Please note that all values here are machine-learned estimates of the indicated method's results, not actual calculations or measurements. Some random noise has been added.

Estimated HSE06 puts the neutral-interstitial binding energy for a single Au interstitial added to a vacancy decorated with two Sb on adjacent substitutional sites in Ge (Fd-3m) at about 3.72 eV.
System: a defect pair in wurtzite BeO with substitutional Br on the O site next to Ni substituting for Be; functional: estimated HSE06; binding energy (energy released when two neutral defects form a neutral pair): 2.3 eV.
The interface segregation energy (lowest-energy interface site minus semiconductor bulk site) for Sn substituting for Si at an interface site in the Ti3Pt5 (relaxed from COD 1522192)/Si(110) stack (remark: an idealized interface), according to estimated r2SCAN, is -0.5 eV.
The estimated r2SCAN value of the work of separation (relaxed separated slabs minus the joined interface, per unit area, with the impurity on its preferred side) for CuAu(101) in contact with monoclinic tungsten trioxide-type WO3(001) across an interface containing C at a coverage of 0.88 ML (remark: not checked against measurements) is 0.1 J/m2.
For an added Co atom on top of the layer as a nearest neighbour of Be substituting for W in monolayer WS2, estimated HSE06 gives the binding energy (cost of moving the two defects far apart, all species neutral) as 3.90 eV.
In estimated HSE06, the total binding energy associated with the dopant-decorated vacancy GaMgV in germanium (remark: all defects neutral) is 2.4 eV.
For a defect pair in monolayer MoSe2 with an adsorbed Hf atom next to Ca at a site normally held by Mo (remark: all defects neutral), we find the estimated HSE06 pair binding energy to be 4.17 eV.
If estimated HSE06 is used for the nearest-neighbour configuration of an interstitial W atom and an empty N lattice site in cubic BN, the resulting pair binding energy (energy of the isolated neutral defects minus that of the neutral pair) is 7.58 eV.
System: an interstitial B atom directly beside F on the Si sublattice in SiGe, ordered as zinc blende (the real alloy is random); functional: estimated HSE06; pair binding energy (energy of the isolated neutral defects minus that of the neutral pair): 4.41 eV.
The estimated HSE06 data give the neutral binding energy (referenced to the two isolated neutral defects, positive if pairing is favoured) for interstitial Hf directly beside the Pt_i defect in fluorite CeO2 as 0.3 eV.
Entry for P on a host lattice site at an interface site in the Ta2AlC/Si(111) stack (remark: an idealized interface): estimated r2SCAN solute segregation energy (energy with the dopant at its preferred interface site less that with it in the semiconductor) = -0.67 eV.
Based on estimated HSE06, the pair dissociation energy (energy needed to split the neutral pair into isolated neutral defects) for a defect pair in Ga2O3 (C2/m) with Mo occupying one Ga site next to one Ti atom in place of a host Ga atom is estimated at about 0.27 eV.
